Output of a DFT surrogate for materials that may not exist

| Compound | Space group | Theory | Average electron effective mass [m₀] |
|---|---|---|---|
| Ga4Na3RbSe6 | #12 | ML-r2SCAN+rVV10 | 0.248 |